About these data: all values are estimated by a machine-learned model of the named method and are neither calculated nor measured. Some random noise has been added.

Next is the F interstitial attached to a vacancy decorated with three N on adjacent substitutional sites in germanium (remark: all defects neutral), where ML-HSE06 puts the interstitial-to-cluster binding energy at about 2.17 eV.
Next is NiAl(110) on CrB-type VB(101) with 8.9e14 C atoms per square centimetre between them (remark: this method has passed no lab check, and failed one on pairs that react), where ML-r2SCAN+rVV10 puts the impurity-modified work of separation at 2.6 J/m2.
Within ML-r2SCAN, the bulk-to-interface transfer energy (dopant energy at the best interface site minus that in the semiconductor) for Na at an interstitial site at the interface between amorphous Ta0.6Si0.4O2.3 and Si(001) (remark: an idealized interface; a learned potential made the glass) comes to about -3.2 eV.
Going by ML-r2SCAN, the relaxed separation energy per unit area for a film of Rh(001) on Sc2O3(110) (bixbyite structure) with 11.7 Cl atoms per square nanometre at the interface (remark: not checked against measurements) should be 0.4 J/m².
For the pair binding energy (neutral charge states, negative if unbound) for the 1NN complex of an interstitial Al atom with an interstitial Cr atom in ZnS, the ML-HSE06 value is 1.8 eV.
Within the ML-HSE06 approximation, the neutral-interstitial binding energy for Na at an interstitial site added to a dopant-vacancy complex of composition SnV in Si takes the value 1.87 eV.
For a system consisting of polar orthorhombic hafnia-type ZrO2(210) covered first with 6.9e14 C atoms per square centimetre and then with Au(001) (remark: not checked against measurements), the ML-r2SCAN relaxed film-substrate work of separation is 0.1 J/m².
ML-HSE06 predicts the pair stabilization energy (energy saved by combining two neutral defects into a neutral complex) for one Cd atom in place of a host Ge atom with the W-on-Si substitution as its nearest neighbour in SiGe to be about 0.7 eV.
Within ML-r2SCAN, the segregation energy for the Mn interstitial sitting between the Sc film and the Ge(001) surface (remark: an idealized interface) comes to about -2.14 eV.
If you need the segregation energy per atom (most stable interface position minus a position inside the semiconductor) for an extra Hf atom between lattice sites at the boundary between SiGe(110) and a film of Ru (remark: an idealized interface), ML-r2SCAN gives about -4.0 eV.
Result for the Ir(111)/antifluorite-type Na2O(111) junction incorporating 5.8 atoms/nm² of P (remark: this method failed a lab check: a work of adhesion's change between two substrates), ML-r2SCAN+rVV10 level, relaxed work of separation (cost per unit area of detaching the film, with the impurity on the more favourable face): about 0.7 J/m².
The ML-HSE06 neutral-state binding energy for an extra B atom between lattice sites with an extra C atom between lattice sites as its nearest neighbour in Ge is 2.9 eV.
What does ML-r2SCAN give for the segregation energy (final minus initial energy as the dopant leaves the semiconductor interior for the best interface site) of the Ag_i defect placed at the Ta5Si3-on-SiGe(001) interface (remark: an idealized interface)? -2.4 eV.
Estimated best-site segregation energy (interface minus semiconductor interior) for Zn occupying one Si site in the interfacial region of Hf4CuSi4/Si(110) (remark: an idealized interface) (ML-r2SCAN): -2.4 eV.
For the neutral complex binding energy for Sb occupying one O site with the Si_O substitutional defect as its nearest neighbour in monoclinic ZrO2, the ML-HSE06 value is -0.3 eV.
Method: ML-r2SCAN; property: energy of segregation (dopant at the optimal interface site minus dopant in the semiconductor); structure: the Cr_i defect in the interfacial region of V3Ge/Ge(110) (remark: an idealized interface); value: -3.5 eV.
The ML-r2SCAN+rVV10 prediction for the work of adhesion (energy per area to part the interface into relaxed surfaces, leaving the impurity where the energy is lower) of an interface holding 10.2 atoms of H per square nanometre between Cu3Au(111) and C49-type TiSi2(111) (remark: this method has passed no lab check, and failed one on pairs that react) is about 1.67 J/m².
